Surrogate-model predictions

- orthorhombic ScAlN2(010) [wurtzite (10-10)]/trigonal AlPO4(0001) interface: ML-estimated r2SCAN+rVV10 work of separation W_sep 2.44 J/m²